Rough figures, taken from calculations and perturbed at random.

Checked the approximate hybrid DFT (HSE06) ΔE for impurity transfer (bulk Si → bulk Si0.75Ge0.25) for Cl (interstitial) at the boundary between the Si0.75Ge0.25 layer and the underlying Si(110) (2D concentration of 1.19×10¹⁴ atoms per cm²) (remark: the alloy is an ordered stand-in) and got about -0.05 eV.
In this work, the ΔE for impurity transfer (bulk Si → bulk Si0.5Ge0.5) for a substitutional S impurity (Ge or Si site) at the Si0.5Ge0.5-on-Si(110) interface (2D concentration of 1.19×10¹⁴ atoms per cm²) (remark: the alloy is an ordered stand-in) at the approximate hybrid DFT (HSE06) level is -0.07 eV.
This section concerns Mg replacing Al or In at the interface of In0.5Al0.5As grown on InP(001) (2D concentration of 1.43×10¹⁴ atoms per cm²), whose partitioning energy (bulk In0.5Al0.5As minus bulk InP) in approximate DFT (r2SCAN) is about -0.09 eV.
With approximate hybrid DFT (HSE06), the partitioning energy (bulk Ge minus bulk Si) for the Ge/Si(001) heterostructure with an interfacial Ge or Si atom replaced by N (2D concentration of 1.69×10¹⁴ atoms per cm²) (remark: another sort of site lies lower) is 0.39 eV.
The approximate hybrid DFT (HSE06) number for the partitioning energy (bulk Al0.25Ga0.75N minus bulk GaN) of selenium substituted for nitrogen at the interface of Al0.25Ga0.75N grown on GaN(0001) (2D concentration of 2.85×10¹⁴ atoms per cm²) is about 0.1 eV.
The short answer is that the approximate DFT (r2SCAN) ΔE for impurity transfer (bulk Ge → bulk Si0.5Ge0.5) for F (interstitial) at the boundary between the Si0.5Ge0.5 layer and the underlying Ge(001) (2D concentration of 1.55×10¹⁴ atoms per cm²) (remark: the alloy is an ordered stand-in) is about -0.09 eV.
Turning to F (interstitial) at the boundary between the Si0.75Ge0.25 layer and the underlying Si(110) (2D concentration of 1.19×10¹⁴ atoms per cm²) (remark: the alloy is an ordered stand-in), the approximate DFT (r2SCAN) ΔE for impurity transfer (bulk Si → bulk Si0.75Ge0.25) amounts to about 0.1 eV.
Approximate hybrid DFT (HSE06) ΔE for impurity transfer (bulk Si → bulk Si0.75Ge0.25) for a substitutional Pb impurity (Ge or Si site) at the Si0.75Ge0.25-on-Si(001) interface (2D concentration of 1.69×10¹⁴ atoms per cm²) (remark: the alloy is an ordered stand-in): 0.0 eV.
The approximate hybrid DFT (HSE06) result for the ΔE for impurity transfer (bulk Si → bulk Si0.75Ge0.25) of a substitutional Tl impurity (Ge or Si site) at the Si0.75Ge0.25-on-Si(001) interface (2D concentration of 1.69×10¹⁴ atoms per cm²) (remark: the alloy is an ordered stand-in) is about -0.25 eV.
The approximate DFT (r2SCAN) partitioning energy (bulk AlN minus bulk GaN) for the AlN/GaN(0001) heterojunction with an interfacial Cu interstitial (2D concentration of 2.85×10¹⁴ atoms per cm²) is about 0.7 eV.
For Br (interstitial) at the boundary between the Si0.5Ge0.5 layer and the underlying Si(111) (2D concentration of 1.95×10¹⁴ atoms per cm²) (remark: another sort of site lies lower; the alloy is an ordered stand-in), the ΔE for impurity transfer (bulk Si → bulk Si0.5Ge0.5) expected from approximate hybrid DFT (HSE06) is about -0.3 eV.
Density functional theory with approximate hybrid DFT (HSE06) puts the ΔE for impurity transfer (bulk Si → bulk Si0.5Ge0.5) for a substitutional Al impurity (Ge or Si site) at the Si0.5Ge0.5-on-Si(001) interface (2D concentration of 1.69×10¹⁴ atoms per cm²) (remark: the alloy is an ordered stand-in) at -0.5 eV.
